Estimates for ideal, clean interfaces

According to ML-r2SCAN+rVV10, body-centered cubic Li (110) deposited on tetragonal ZrH2 (101) has a work of separation (WoS) of 1.42 J m⁻².

According to ML-r2SCAN+rVV10, P63/mmc NiAs(10-10) on R-3c InBO3(10-11) (remark: this method failed a lab check: work of separation) has a work of separation (WoS) of 0.69 J m⁻².

According to ML-r2SCAN+rVV10, body-centered cubic W (110) deposited on tetragonal YSi2 (001) has a work of separation (WoS) of 3.94 J m⁻².

According to ML-r2SCAN+rVV10, I4/mcm Mo2B(001) on Cmc21 Bi2GeO5(100) (remark: this method failed a lab check: work of separation) has a work of separation (WoS) of 3.78 J m⁻².

At the ML-r2SCAN+rVV10 level, face-centered cubic Pb (110) deposited on orthorhombic MgSiN2 (010) (remark: this method failed a lab check: work of separation) shows a work of separation (WoS) of 0.78 J m⁻².

At the ML-r2SCAN+rVV10 level, P21/m ZrTe3(10-1) on P63/m Nb3S4(10-10) shows a work of separation (WoS) of 1.28 J m⁻².

At the ML-r2SCAN+rVV10 level, cubic V3Si (110) deposited on cubic AgSbF6 (110) (remark: this method failed a lab check: work of separation) shows a work of separation (WoS) of 4.37 J m⁻².

At the ML-r2SCAN+rVV10 level, hexagonal Tc (10-11) deposited on orthorhombic ScAlN2 (010) [wurtzite (10-10)] (remark: this method failed a lab check: work of separation) shows a work of separation (WoS) of 3.13 J m⁻².

According to ML-r2SCAN+rVV10, cubic ZrIr3 (111) deposited on hexagonal MoS2 (0001) (remark: this method failed a lab check: work of separation) has a work of separation (WoS) of 1.86 J m⁻².

At the ML-r2SCAN+rVV10 level, P6222 NbGe2(0001) on P-3m1 Li2CeP2(0001) (remark: this method failed a lab check: work of separation) shows a work of separation (WoS) of 1.13 J m⁻².

According to ML-r2SCAN+rVV10, R-3m LiPb(01-12) on Pnnm PtGe2(010) has a work of separation (WoS) of 1.34 J m⁻².

At the ML-r2SCAN+rVV10 level, tetragonal Th2N2Te (102) deposited on cubic KZnF3 (100) shows a work of separation (WoS) of 1.46 J m⁻².

At the ML-r2SCAN+rVV10 level, orthorhombic Zr2Se (100) deposited on body-centered cubic Mo (100) shows a work of separation (WoS) of 3.12 J m⁻².

At the ML-r2SCAN+rVV10 level, orthorhombic HfSi (001) deposited on orthorhombic Ag3PSe4 (110) (remark: this method failed a lab check: work of separation) shows a work of separation (WoS) of 1.5 J m⁻².

According to ML-r2SCAN+rVV10, tetragonal FePt (101) deposited on hexagonal ZnO (10-10) (remark: this method failed a lab check: work of separation) has a work of separation (WoS) of 1.37 J m⁻².

At the ML-r2SCAN+rVV10 level, γ-Ni (100) deposited on MAX-phase Zr2InN (10-10) shows a work of separation (WoS) of 2.64 J m⁻².

At the ML-r2SCAN+rVV10 level, orthorhombic Pt2Ge3 (100) deposited on tetragonal TaMoN (001) shows a work of separation (WoS) of 1.98 J m⁻².

According to ML-r2SCAN+rVV10, cubic Ir (110) deposited on monoclinic Cu2SiSe3 (010) (remark: this method failed a lab check: work of separation) has a work of separation (WoS) of 3.11 J m⁻².

According to ML-r2SCAN+rVV10, monoclinic PbTi3O7 (100) deposited on orthorhombic Sr2SnS4 (100) has a work of separation (WoS) of 0.89 J m⁻².

At the ML-r2SCAN+rVV10 level, P-3m1 Zr5Te6(10-11) on I-42m Cu2CdGeTe4(001) (remark: this method failed a lab check: work of separation) shows a work of separation (WoS) of 0.64 J m⁻².

At the ML-r2SCAN+rVV10 level, 2H delafossite AgAlO2 (10-10) deposited on cubic AlAs (110) shows a work of separation (WoS) of 0.99 J m⁻².

At the ML-r2SCAN+rVV10 level, cubic TaN (100) deposited on cuprite Cu2O (110) (remark: this method failed a lab check: work of separation) shows a work of separation (WoS) of 1.7 J m⁻².

According to ML-r2SCAN+rVV10, cubic YIr2 (110) deposited on monoclinic InTaO4 (110) (remark: this method failed a lab check: work of separation) has a work of separation (WoS) of 2.95 J m⁻².

At the ML-r2SCAN+rVV10 level, hexagonal Yb3Si5 (10-11) deposited on cubic ZnTe (110) (remark: this method failed a lab check: work of separation) shows a work of separation (WoS) of 0.95 J m⁻².

At the ML-r2SCAN+rVV10 level, hexagonal Sr (0001) deposited on Chevrel-phase Mo3Te4 (10-11) shows a work of separation (WoS) of 1.85 J m⁻².

According to ML-r2SCAN+rVV10, cubic LiCl (100) deposited on cubic BaO (100) has a work of separation (WoS) of 0.36 J m⁻².

At the ML-r2SCAN+rVV10 level, trigonal Ta2C (10-10) deposited on tetragonal FeNi (100) shows a work of separation (WoS) of 4.92 J m⁻².

According to ML-r2SCAN+rVV10, tetragonal Sn (100) deposited on orthorhombic Ag3Sn (021) has a work of separation (WoS) of 1.21 J m⁻².

At the ML-r2SCAN+rVV10 level, tetragonal Nb5Te4 (100) deposited on NaCl-type LiI (110) (remark: this method failed a lab check: work of separation) shows a work of separation (WoS) of 0.26 J m⁻².

According to ML-r2SCAN+rVV10, rhombohedral Pd20Te7 (01-12) deposited on orthorhombic ScGe (010) has a work of separation (WoS) of 2.52 J m⁻².

According to ML-r2SCAN+rVV10, tetragonal NbPd3 (001) deposited on tetragonal YSi2 (001) has a work of separation (WoS) of 4.96 J m⁻².

At the ML-r2SCAN+rVV10 level, a K (110)/CrB-structured VB (111) stack (remark: this method has passed no lab check, and failed one on pairs that react) shows an interfacial cleavage energy of 1.09 J m⁻².